Machine-learning estimates, not calculations

ML-r2SCAN+rVV10 gives Ni₃Si (110) [Pm3̄m] grown on LaMg₂ (110) [Fd3̄m] an ideal work of separation of 3.64 J m-2. ML-r2SCAN+rVV10 gives Cs₂PtCl₆ (100) [Fm3̄m] grown on BeSe (100) [F4̄3m] an ideal work of separation of 0.36 J m-2. ML-r2SCAN+rVV10 predicts that the interface between Na (110) and Nb-terminated NbB₂ (0001) (remark: this method has passed no lab check, and failed one on pairs that react) has an ideal work of separation of 1.34 J m-2. ML-r2SCAN+rVV10 predicts that Cu (100) [Fm3̄m] grown on Y₂C₃ (100) [I4̄3d] has an ideal work of separation of 2.08 J m-2. ML-r2SCAN+rVV10 gives Cmcm Hf3AlN(001) on Pnnm PtO2(010) (remark: this method failed a lab check: work of separation) an ideal work of separation of 6.6 J m-2. ML-r2SCAN+rVV10 predicts that PdCoO₂ (011̄5) [R3̄m] grown on SrZrO₃ (100) [Pm3̄m] (remark: this method failed a lab check: work of separation) has an ideal work of separation of 1.61 J m-2. ML-r2SCAN+rVV10 predicts that MgAg (100) [Pm3̄m] grown on TiO₂ (100) [P4₂/mnm] (remark: this method failed a lab check: work of separation) has an ideal work of separation of 1.64 J m-2. ML-r2SCAN+rVV10 gives TiB₂ (101̄1) [P6/mmm] grown on VB₂ (101̄1) [P6/mmm] an ideal work of separation of 6.21 J m-2. ML-r2SCAN+rVV10 predicts that Pd (110) [Fm3̄m] grown on HfRu (110) [Pm3̄m] has an ideal work of separation of 4.55 J m-2. ML-r2SCAN+rVV10 predicts that HfIr₃ (111) [Pm3̄m] grown on NdBO₃ (011) [Pnma] (remark: this method failed a lab check: work of separation) has an ideal work of separation of 1.52 J m-2. ML-r2SCAN+rVV10 gives Fm-3m LaTe(100) on I-42d SiO2(001) (remark: this method failed a lab check: work of separation) an ideal work of separation of 1.69 J m-2. ML-r2SCAN+rVV10 predicts that InSb (100) [F4̄3m] grown on ZnF₂ (100) [P4₂/mnm] has an ideal work of separation of 0.52 J m-2. ML-r2SCAN+rVV10 predicts that ZrC (100) [Fm3̄m] grown on PbBr₂ (100) [Pnma] (remark: this method failed a lab check: work of separation) has an ideal work of separation of 0.68 J m-2. ML-r2SCAN+rVV10 predicts that TiSi (001) [Pnma] grown on Dy (0001) [P6₃/mmc] has an ideal work of separation of 3.11 J m-2. ML-r2SCAN+rVV10 predicts that TiSi (210) [Pnma] grown on SrCO₃ (101) [Pnma] (remark: this method failed a lab check: work of separation) has an ideal work of separation of 0.72 J m-2. ML-r2SCAN+rVV10 gives Fm-3m GdSb(100) on P-3m1 La2O2S(01-11) (remark: this method failed a lab check: work of separation) an ideal work of separation of 0.96 J m-2.